Values estimated by a neural network (not first-principles results):

ML-HSE06 + spin-orbit coupling predicts that a Ga0.25In0.75P/AlP heterostructure on a (001) InP substrate (remark: this method failed a lab check) has a hole barrier from the first layer into the second of 0.23 eV.
ML-r²SCAN+rVV10 predicts that Ca2GeSe4(111) (space group Ama2) (from the bulk band edges) has an ionization energy of 5.87 eV.
ML-r²SCAN+rVV10 with HSE06 band edges gives the trigonal Ho2O2Se(0001)/orthorhombic SrN6(011) heterojunction (remark: 4f levels left out) a valence offset (film less substrate) of 2.10 eV.
ML-r²SCAN+rVV10 with HSE06 band edges predicts that a cubic DyH2(111)/cubic GaAs(110) Schottky contact (remark: this method failed a lab check; 4f levels left out) has an electron barrier of 0.61 eV.
ML-DFT (r2SCAN) predicts that Cs2Pt3HfTe6(0001) (space group R-3m) has an adsorption energy of H by r2SCAN of 0.81 eV.
ML-r²SCAN+rVV10 gives CaPbSrWO6 (space group P21) a shear modulus of 53 GPa.
ML-r²SCAN+rVV10 with HSE06 band edges gives the cubic BaSe(100)/cubic Rb2SnCl6(100) heterojunction a valence offset (film less substrate) of 2.58 eV.
ML-r²SCAN+U predicts that CuZn2TeO6 (space group P1) has a predicted band gap of 1.75 eV.
ML-DFT (r2SCAN) gives La3Hf4Se3 (space group P-3) a predicted band gap of 0.00 eV.
ML-r²SCAN+rVV10 gives a film of Y(0001) on TaN-terminated ε-Fe2N-type Ta2N(11−21) (remark: this method failed a lab check) a work of separation of 3.12 J/m².
ML-DFT (r2SCAN) gives TiSi(10-13) (space group P63/mmc) a work function of 3.97 eV.
ML-DFT (r2SCAN) gives In4ClF3 (space group R3) a predicted band gap of 1.73 eV.
ML-DFT (PBEsol) gives Ba6Al8Te6As6Pd11 (space group C2/m) a phonon-limited resistivity at 300 K of 63 μΩ cm.
ML-DFT (r2SCAN) predicts that AlO (space group P41212) has an electronic permittivity of 3.27.
ML-DFT (r2SCAN) predicts that LaV3Ga6B4O24 (space group P-1) has a static dielectric constant of 12.6.
ML-DFT (r2SCAN) predicts that Nb4N5 on a N-terminated diamond(110) substrate has an interface energy of 5.00 J/m².
ML-r²SCAN+rVV10 gives Nb4C3O2 (space group P-3m1) a predicted band gap of 0.00 eV.
ML-HSE06 on a learned potential's paths gives magnesium diffusion via vacancies in Sr2MgSe3 (space group Pnma) (ion charge: 2, path: the easiest) a migration barrier of 1.53 eV.
ML-r²SCAN with HSE06 band edges predicts that AuPb3 on a ZnO(0001) substrate (remark: this method failed a lab check) has an electron barrier of -0.41 eV.
ML-DFT (r2SCAN) predicts that Ca2TaN3 (space group P1) has a hole mass of 2.36 m_e.
ML-DFT (r2SCAN) predicts that PdZn on a β-Ga2O3(010) substrate has an interface energy of 1.81 J/m².
ML-r²SCAN+rVV10 predicts that cubic ZnS(110)/hexagonal InN(11-20), fit 3 (remark: this method failed a lab check) has a work of separation of 0.84 J/m².
ML-DFT (r2SCAN) gives largely disordered MgRu/a-HfO2 (remark: a learned potential made the glass) a unrelaxed work of separation of 3.50 J/m².
ML-hybrid DFT (HSE06) predicts that a native oxygen interstitial in LiSbO3 (space group R-3c) (remark: further charges may be stable) has a transition level above valence band (+1/0) of 1.51 eV.